Y2MgZnTe5 (Cmc21), missing Y atom (v_Y), in the growth that favours it most; ML-r2SCAN+rVV10 with HSE06 band edges (remark: further charges may be stable); formation energy with the Fermi level at midgap: 1.27 eV
In4As3P (Pmm2), H interstitial defect (H_i); an ML model of the study of a defect (r2SCAN+rVV10, against HSE06's band edges) (remark: further charges may be stable); defect formation energy (DFE) with EF at the center of the band gap, under defect-favoring growth conditions: 1.38 eV
Ga4SbAs3 (P-43m), Si substitutional on Ga (Si_Ga), in the growth that favours it most; ML-r2SCAN+rVV10 with HSE06 band edges (remark: further charges may be stable); formation energy with the Fermi level at midgap: 0.45 eV
Sr3Si2As4 (C2/c), Au on As's site, in the growth that favours it most; ML-r2SCAN+rVV10 with HSE06 band edges (remark: further charges may be stable); formation energy with the Fermi level at midgap: 1.45 eV
ZnAl14P16 (I-42m), Al on P's site, in the growth that favours it most; ML-r2SCAN+rVV10 with HSE06 band edges (remark: further charges may be stable); formation energy with the Fermi level at midgap: 3.16 eV
KSb (P21/c), Sn substitutional on Sb (Sn_Sb), in the growth that favours it most; ML-r2SCAN+rVV10 with HSE06 band edges (remark: further charges may be stable); formation energy with the Fermi level at midgap: 0.53 eV
Bi2SeS2 (P4/nmm), Bi antisite on the S site (Bi_S), in the growth that favours it most; ML-r2SCAN+rVV10 with HSE06 band edges (remark: further charges may be stable); formation energy with the Fermi level at midgap: 0.88 eV
Sb2SiTe4 (R-3m), Ni substitutional on Te (Ni_Te), in the growth that favours it most; ML-r2SCAN+rVV10 with HSE06 band edges (remark: further charges may be stable); formation energy with the Fermi level at midgap: 1.41 eV
LiAg3Te2 (P21/c), Pd substitutional on Ag (Pd_Ag), in the growth that favours it most; ML-r2SCAN with HSE06 band edges (remark: further charges may be stable); formation energy with the Fermi level at midgap: 0.76 eV
BiRhS (P213), N on S's site, in the growth that favours it most; ML-r2SCAN with HSE06 band edges (remark: further charges may be stable); formation energy with the Fermi level at midgap: 3.54 eV
CuSbS3 (R-3), H interstitial defect (H_i), in the growth that favours it most; ML-r2SCAN+rVV10 with HSE06 band edges (remark: further charges may be stable); formation energy with the Fermi level at midgap: 0.60 eV
MgZnSe2 (Cm), Pr on Zn's site, in the growth that favours it most; ML-r2SCAN+rVV10 with HSE06 band edges (remark: further charges may be stable); formation energy with the Fermi level at midgap: 1.26 eV
CdO (P42/mnm), Cl substitutional on O (Cl_O), in the growth that favours it most; ML-r2SCAN with HSE06 band edges (remark: further charges may be stable); formation energy with the Fermi level at midgap: -0.70 eV
HgO (P4/nmm), missing O atom (v_O), in the growth that favours it most; ML-r2SCAN+rVV10 with HSE06 band edges (remark: further charges may be stable); formation energy with the Fermi level at midgap: 0.17 eV
BaAgSeF (P4/nmm), Sr on Ag's site, in the growth that favours it most; ML-r2SCAN with HSE06 band edges (remark: further charges may be stable); formation energy with the Fermi level at midgap: 2.11 eV
ZnO (P63mc), Br on O's site, in the growth that favours it most; ML-r2SCAN with HSE06 band edges (remark: further charges may be stable); formation energy with the Fermi level at midgap: -0.06 eV
SnS2 (P-43m), P substitutional on Sn (P_Sn), in the growth that favours it most; ML-r2SCAN+rVV10 with HSE06 band edges (remark: further charges may be stable); formation energy with the Fermi level at midgap: 0.20 eV
Ga3AlN4 (Cm), Hg substitutional on Ga (Hg_Ga); an ML model of the study of a defect (r2SCAN, against HSE06's band edges) (remark: further charges may be stable); defect formation energy (DFE) with EF at the center of the band gap, under defect-favoring growth conditions: 4.38 eV
ThP2S6 (P42/m), O substitutional on P (O_P), in the growth that favours it most; ML-r2SCAN+rVV10 with HSE06 band edges (remark: further charges may be stable); formation energy with the Fermi level at midgap: 2.57 eV
La3CuGeBr7 (C2/m), Cu antisite on the La site (Cu_La), in the growth that favours it most; ML-r2SCAN with HSE06 band edges (remark: further charges may be stable); formation energy with the Fermi level at midgap: 1.68 eV
K4MgBi2 (R-3m), K antisite on the Bi site (K_Bi), in the growth that favours it most; ML-r2SCAN+rVV10 with HSE06 band edges (remark: further charges may be stable); formation energy with the Fermi level at midgap: 1.08 eV
C11H12N4 (C2/c), missing N atom (v_N), in the growth that favours it most; ML-r2SCAN with HSE06 band edges (remark: further charges may be stable); formation energy with the Fermi level at midgap: 1.64 eV
InSbO4 (P21/c), F on O's site, in the growth that favours it most; ML-r2SCAN with HSE06 band edges (remark: further charges may be stable); formation energy with the Fermi level at midgap: -0.96 eV
BeSiN2 (Pmc21), Ag substitutional on Si (Ag_Si); an ML model of the study of a defect (r2SCAN, against HSE06's band edges, with one trapped carrier's self-interaction removed) (remark: further charges may be stable); defect formation energy (DFE) with EF at the center of the band gap, under defect-favoring growth conditions: 6.09 eV